Estimated by a model fitted to DFT

Calculations on S interstitial migration in 3C-SiC (F-43m) (2- charge state) with estimated HSE yield a migration barrier of 1.87 eV.